Learned estimates of DFT results for possibly hypothetical materials.

ML-r²SCAN+rVV10 predicts that bilayer MnAs₂Te₄ (remark: this method failed a lab check) has a separation work of 0.332 J m-2.
ML-r2SCAN gives the (101) surface of BaNbO4 (P21/c) a surface formation energy of 0.55 J m-2.
ML-r2SCAN gives Al alloyed with Ga (T = 800 K) a free energy change per solute atom on segregation from the bulk to grain boundaries of -0.24 eV.
ML-r²SCAN+rVV10 predicts that the (10-11) surface of CaIn2Bi2 (P63/mmc) has a surface formation energy of 0.63 J m-2.
ML-HSE06 gives SnSe (P21/m) a high-frequency relative permittivity of 17.1.
ML-r²SCAN+rVV10 predicts that a-W–N (65 at.% W and 35 at.% N, ρ = 2.550 g/cm³) (remark: a learned potential made the glass) has a formation energy of 0.14 eV atom⁻¹.
ML-r²SCAN+rVV10 with HSE06 band edges predicts that Tb on Se's site in CsTb2CuSe4 (Cmcm) (remark: further charges may be stable; 4f levels left out) has a (-1/0) thermodynamic transition level above the valence band edge of 1.67 eV.
ML-r2SCAN gives Cs₂CdGe₄ (Fddd) a hole eff. mass of 1.04 m_e.